## Sr2Cr3W2Cl4O10 in I41/amd
ML-r2SCAN+U and HSE06 results
static dielectric constant ε0: 12.0